Estimates for ideal, clean interfaces

Ir(111) on K-ended KMgF3(001) (cubic perovskite structure) was studied in ML-estimated r2SCAN+rVV10 (remark: this method failed a lab check: a work of adhesion's change between two substrates), where its work of separation equals 0.41 J/m².

a trigonal SiO2 (01-11)/rhombohedral AlF3 (11-20) stack was studied in ML-estimated r2SCAN+rVV10, where its work of separation equals 1.77 J/m².

Within ML-estimated r2SCAN+rVV10, Al-ended V2AlC (0001) (211 MAX structure) with a CuZn (110) overlayer (remark: this method has passed no lab check, and failed one on pairs that react) is found to have a work of separation of 2.89 J/m².

Within ML-estimated r2SCAN+rVV10, a hexagonal TaS2 (0001)/tetragonal Co2B (110) stack is found to have a work of separation of 2.24 J/m².

Within ML-estimated r2SCAN+rVV10, Pm-3m YAg(110) on I-42m Cu2ZnSiTe4(001) (remark: this method failed a lab check: work of separation) is found to have a work of separation of 1.5 J/m².

a CrB-type NiB (111)/orthorhombic GeSe (100) stack was studied in ML-estimated r2SCAN+rVV10 (remark: this method failed a lab check: work of separation), where its work of separation equals 0.65 J/m².

a D03 LaMg3 (110)/rhombohedral CaCN2 (01-12) stack was studied in ML-estimated r2SCAN+rVV10 (remark: this method failed a lab check: work of separation), where its work of separation equals 0.75 J/m².

a cubic Co2MnSi (111)/wurtz-stannite AgCd2GaS4 (100) stack was studied in ML-estimated r2SCAN+rVV10 (remark: this method failed a lab check: work of separation), where its work of separation equals 2.12 J/m².

Within ML-estimated r2SCAN+rVV10, a cubic LaZn (100)/tetragonal Mo2B (001) stack is found to have a work of separation of 3.84 J/m².

a cubic TiPtSn (100)/orthorhombic OsP2 (101) stack was studied in ML-estimated r2SCAN+rVV10, where its work of separation equals 2.72 J/m².

P6/mmm YB2(10-11) on Fd-3m LaNi2(111) was studied in ML-estimated r2SCAN+rVV10, where its work of separation equals 2.29 J/m².

Within ML-estimated r2SCAN+rVV10, an orthorhombic YAlO3 (001)/orthorhombic YCrO3 (100) stack is found to have a work of separation of 3.68 J/m².